However they are worded, all statements below give machine-learned estimates of the named method's results, not calculations or measurements. Some random noise has been added.

Modelling Br on N's site next to Cr on Al's site in wurtzite AlN (P63mc) with ML-predicted HSE, one finds that the binding energy (positive if they attract) (between neutral defects) is 1.2 eV.
Method: ML-predicted r²SCAN; property: interfacial segregation energy (energy at the preferred interface site, taking the semiconductor interior as zero); structure: an extra chromium atom between lattice sites at the interface between Ti3Rh5 and Si (110) (remark: an idealized interface); value: about -1.9 eV.
The ML-predicted r²SCAN number for the relaxed separation work (lower of the values for leaving the impurity on the film or on the substrate) of the NiAl (110)/ZrC (001) junction incorporating hydrogen at a coverage of 0.12 ML (remark: not checked against measurements) is 1.6 J/m2.
ML-predicted r²SCAN puts the bulk-to-interface transfer energy (dopant energy at the best interface site minus that in the semiconductor) for an interstitial titanium atom at the buried interface of Pt2Sn3 (relaxed from COD 1522860)-covered Si (110) (remark: an idealized interface) at about -1.6 eV.
With the ML-predicted r2SCAN+rVV10 functional, the interfacial work of separation (both surfaces relaxed, impurity retained by the one that binds it more strongly) for the Rh (111)/ZnO (10-10) junction incorporating phosphorus at a coverage of 0.69 ML (remark: this method failed a lab check: a work of adhesion's change between two substrates) works out to about 0.7 J/m2.
The value we adopt for the ML-predicted HSE association energy (neutral defects, positive means attraction) of Cr on Ge's site next to Sn on Si's site in zinc-blende SiGe (F-43m, an ordered alloy) is about 0.0 eV.
ML-predicted r²SCAN energy of segregation (dopant at the optimal interface site minus dopant in the semiconductor) for gallium at a site normally held by Si sitting between the Sc3In (relaxed from COD 2310365) film and the Si (110) surface (remark: an idealized interface): -0.75 eV.
The ML-predicted HSE prediction for the binding energy (neutral defects, energy cost of separating the pair) of the copper-gallium pair (Cu_Si–Ga_Si) in hafnium(IV) silicate (I41/amd) is about 0.35 eV.
Using ML-predicted HSE, we find that the association energy (positive = bound) for neutral defects for a complex of an interstitial tungsten atom and a substitutional beryllium impurity in diamond cubic Si (Fd$\bar{3}$m) is about 2.2 eV.
For the impurity-modified work of separation of the Cu (001)/SnO2 (110) interface with oxygen impurities at 3.5e14 cm⁻² (remark: this method failed a lab check: a work of adhesion's change between two substrates), ML-predicted r2SCAN+rVV10 yields 1.64 J/m2.
For the separation energy per unit area (after relaxation, impurity kept on the side that minimizes the energy) of Rh (001) on IrO2 (100) with aluminum at an areal density of 10.6 nm^-2 trapped beneath the film (remark: this method has passed no lab check, and failed one on pairs that react), ML-predicted r2SCAN+rVV10 yields about 4.07 J/m2.
For a system consisting of a film of Ru (0001) on PdCoO2 (01-12) with aluminum at a dose of 5.8e14 cm^-2 at the interface (remark: this method has passed no lab check, and failed one on pairs that react), the ML-predicted r2SCAN+rVV10 separation energy per unit area (after relaxation, impurity kept on the side that minimizes the energy) is 2.8 J/m2.
For interstitial Mn paired with Sb substituting for F in cubic CaF2 (Fm-3m, #225), ML-predicted HSE gives the binding energy of the complex (neutral pair from neutral constituents, energy released on pairing) as about 4.0 eV.
The ML-predicted HSE number for the complex binding energy for neutral pair from neutral constituents (positive means attraction) of a nearest-neighbor V_O–W_Si pair in sinoite (Si2N2O) is about 3.2 eV.
The ML-predicted r2SCAN+rVV10 interfacial work of separation (both surfaces relaxed, impurity retained by the one that binds it more strongly) for the NiAl (110)/ZrSi (111) interface after the addition of fluorine at 0.39 monolayer coverage (remark: this method has passed no lab check, and failed one on pairs that react) is 1.04 J/m2.
For a system consisting of Mg on Hf's site next to interstitial Co in HfZrO4 (Pc, an ordered alloy), the ML-predicted HSE E_bind (energy released on pairing) for neutral pair from neutral constituents is 5.96 eV.
The ML-predicted HSE functional places the interstitial detachment energy (cost of moving the added interstitial far from the cluster, all species neutral) for the vacancy-centred Si3V cluster in α-germanium with a single iron interstitial attached at about 4.6 eV.
